Machine-learning estimates, not calculations

ML-r2SCAN+rVV10 run on TaO₂(110) [P4₂/mnm]/Fe₂B(001) [I4/mcm] finished: work of interfacial separation = 2.4 J m-2
ML-r2SCAN+rVV10 run on Pd₇Se₂(001) [P2₁/c]/WSi₂(110) [I4/mmm] finished: work of interfacial separation = 3.1 J m-2
ML-r2SCAN+rVV10 run on TiAl₃(001) [I4/mmm]/NiSi(001) [Pnma] finished: work of interfacial separation = 3.4 J m-2
ML-r2SCAN+rVV10 run on TiAl₃(112) [I4/mmm]/Ag(100) [Fm3̄m] finished: work of interfacial separation = 2.3 J m-2
ML-r2SCAN+rVV10 run on P4/nmm SnO(001) on Pm-3m CsPbCl3(100) finished: work of interfacial separation = 0.3 J m-2
ML-r2SCAN+rVV10 run on Ge(110) [Fd3̄m]/OsP₂(010) [Pnnm] finished: work of interfacial separation = 1.9 J m-2
ML-r2SCAN+rVV10 run on Al(110) [Fm3̄m]/InNbO₄(010) [P2/c] (remark: this method failed a lab check: work of separation) finished: work of interfacial separation = 1.7 J m-2
ML-r2SCAN+rVV10 run on InSb(110) [F4̄3m]/RbCaF₃(100) [Pm3̄m] finished: work of interfacial separation = 0.3 J m-2